Estimates, from a fitted model

Columns: ML-estimated band gap [eV]; ML-estimated bulk modulus K [gigapascals]
RuO0.7S1.2 (Pa-3) is 1.45 210
BaPr2Ge3O10 is 4.60 100
SnBeP2 is 1.63 80
NaAlO1.2Se0.8 is 4.03 54
CdAgPS4 is 2.71 39
W3InRbO8 is 1.36 130
CuScTe2 (P3m1) is 0.60 48
Sn0.71Sb0.29O2 is 3.61 200
Zn4As2Br3 is 2.25 33
Er2Tl3Te4TaS3 is 0.79 35
TlCs2N6S is 3.13 20
Mn4Rb6HBr15 is 4.24 16
Fe2GeS5 is 0.92 57
Bi3S2O11F is 3.76 77
LuLa3S6 is 2.11 76
In0.95Ga0.05TeI is 1.94 16